amorphous Fe62Co18Ba15Si5 alloy | ML-r2SCAN meta-GGA (remark: a learned potential made the glass) | mass per unit volume: 6.4 g/cm^3
a-Ba28Ga22Si28As22 | ML-r2SCAN+rVV10 (remark: a learned potential made the glass) | mass per unit volume: 4.7 g/cm^3